Task: estimate the ML-r2SCAN+U result for Tl2CaO2 (0001) in P-3m1, trigonal (from the bulk band edges).
Answer: ionization energy 4.66 eV

Task: estimate the ML-HSE06+D3 result for Na3Ga3Se2S4 in I4/m, tetragonal.
Answer: formation enthalpy -1.01 eV per atom

Q: What does ML-r2SCAN with hybrid band edges give for single-layer molybdenum disulfide covered by a-In2Zn2O5 (remark: a learned potential made the glass; this method failed a lab check)?
A: The CBO (In2Zn2O5 relative to MoS2) is -0.43 eV.

Q: What does ML-r2SCAN+rVV10 give for palladium(111) on Sr-terminated SrVO3(001) (cubic perovskite type) (remark: this method failed a lab check)?
A: The work of interfacial separation per unit area is 1.39 J/m².

Q: What does ML-r2SCAN give for Lu3Mn3Al6Cu2Ni4 in P1?
A: The intraband plasma frequency is 2.46 eV.

Q: What does ML-r2SCAN give for MgZn2O3 in Imm2, orthorhombic?
A: The rigidity modulus is 44.3 GPa.

Task: estimate the ML model of a dielectric-dependent hybrid + SOC result for Ba0.5Sr0.5Zr0.25Hf0.75O3/sodium antimonate, strained to Ba0.5Sr0.5TiO3 (001) (remark: this method failed a lab check).
Answer: barrier height for electrons going from Ba0.5Sr0.5Zr0.25Hf0.75O3 to NaSbO3 -3.17 eV

Task: estimate the ML-r2SCAN result for the C impurity in Co at T = 550 K.
Answer: grain boundary segregation free energy -0.68 eV

Task: estimate the ML-r2SCAN+rVV10 result for RbLaCdS3 in Cmcm, orthorhombic.
Answer: conduction-band effective mass 0.40 m0

Q: What does ML-r2SCAN with HSE06 band edges give for LaPd3 in contact with AlGaAs2(110) (remark: this method failed a lab check)?
A: The electron injection barrier is 0.97 eV.

Task: estimate the ML-r2SCAN result for the (110) surface of SrPd4Al in P4/mmm.
Answer: surface energy σ 1.17 J/m²

Task: estimate the ML-r2SCAN result for Ru3Nb5O16 in P-421m, tetragonal.
Answer: intraband plasma frequency 0.94 eV